Crystal & Method & ρ_mass [g/cm3] \\
\hline
Si₀.₈₅Sc₀.₁₅OxNy glass (N/(N+O) = 0.29) & an ML model of a learned potential & 2.7 \\
Ga₄Ge₄₃Te₅₃ glass & an ML model of a learned potential & 5.4 \\
Si₀.₅₈Y₀.₃₂Al₀.₁O₁.₇₉ glass & an ML model of a learned potential & 3.3 \\
Ga₉Se₉₁ glass & an ML model of a learned potential & 4.2 \\
amorphous Se89Sc11 oxide & an ML model of a learned potential & 3.7 \\
amorphous Ge27As10Se63 & an ML model of a learned potential & 4.1 \\
amorphous Al64Ga36 oxynitride with 8% N & an ML model of a learned potential & 3.5 \\
Si₀.₄₇Mg₀.₄₃Y₀.₁O₁.₅₂ glass & an ML model of a learned potential & 2.9 \\
Sc₀.₃₇Mg₀.₃Ta₀.₂Si₀.₁₃O₁.₆₁₅ glass & an ML model of a learned potential & 4.6 \\
Ga₀.₇₉Mg₀.₂₁OxNy glass (N/(N+O) = 0.23) & an ML model of a learned potential & 4.1 \\
La–Al–Si–O glass (15.8 at.% La, 15 at.% Al, 7.7 at.% Si and 61.5 at.% O) & an ML model of a learned potential & 4.4 \\
amorphous As30Ge16Se28S26 & an ML model of a learned potential & 3.6 \\
Si₀.₇₄Mg₀.₂₆OxNy glass (N/(N+O) = 0.09) & an ML model of a learned potential & 2.5 \\
Al₀.₄₉Ta₀.₄₆Sr₀.₀₅OxNy glass (N/(N+O) = 0.23) & an ML model of a learned potential & 5.7 \\
Si₀.₈₈Y₀.₁₂O₁.₉₄ glass & an ML model of a learned potential & 2.5 \\
As₃₁Ge₉Se₄₉Si₁₁ glass & an ML model of a learned potential & 3.9 \\
Si₀.₉₅Y₀.₀₅O₁.₉₇₅ glass & an ML model of a learned potential & 2.3 \\
Y₀.₇Si₀.₃OxNy glass (N/(N+O) = 0.1) & an ML model of a learned potential & 4.5 \\
Si₀.₅₄Y₀.₂₆La₀.₂OxNy glass (N/(N+O) = 0.18) & an ML model of a learned potential & 4.2 \\
Si₀.₄₉Y₀.₃₇Ta₀.₁₄OxNy glass (N/(N+O) = 0.29) & an ML model of a learned potential & 4.6 \\
amorphous La44Si37Al19 oxide & an ML model of a learned potential & 4.4 \\
amorphous Ge22Sb19Te59 & an ML model of a learned potential & 5.8 \\
amorphous Si27As7Se66 & an ML model of a learned potential & 3.2 \\
amorphous Si51Ti36Y13 oxide & an ML model of a learned potential & 3.2 \\
Ge₀.₉₁Sc₀.₀₉O₁.₉₅₅ glass & an ML model of a learned potential & 3.2 \\
Al₀.₆₆Si₀.₂₉Sr₀.₀₅OxNy glass (N/(N+O) = 0.16) & an ML model of a learned potential & 2.9 \\
Ga₇S₃₄Sb₉Se₅₀ glass & an ML model of a learned potential & 3.8 \\
amorphous Mg58Si42 oxynitride with 21% N & an ML model of a learned potential & 2.8 \\
amorphous Se67Al19Y14 oxide & an ML model of a learned potential & 3.7 \\
Ge₄₇S₃₀Sb₁₈Se₅ glass & an ML model of a learned potential & 4.4 \\
Si₀.₇₄Ti₀.₁₃Al₀.₁₃OxNy glass (N/(N+O) = 0.38) & an ML model of a learned potential & 2.8 \\
Si₀.₈₆Mg₀.₁₄OxNy glass (N/(N+O) = 0.14) & an ML model of a learned potential & 2.4 \\